Output of a DFT surrogate for real and hypothetical materials (not simulated directly).

When Ba<sub>3</sub>Au<sub>2</sub>Zn<sub>9</sub> in #71 is calculated with ML-DFT-r2SCAN, the unscreened plasma energy of free electrons is 3.73 eV.
We ran ML-DFT-r2SCAN on Ca<sub>5</sub>InIr<sub>3</sub>Pd<sub>3</sub>Pt<sub>5</sub>Rh<sub>3</sub> in #69 and found that its hydrostatic bulk modulus is 145 GPa.
When Hf<sub>2</sub>CoFe<sub>4</sub>As<sub>4</sub> in #82 is calculated with ML-DFT-r2SCAN, the density is 9.09 g/cm³.
When ErCoTi<sub>2</sub> in #63 is calculated with ML-DFT-r2SCAN, the mean interband ε2 from 800 to 2500 nm is 34.5.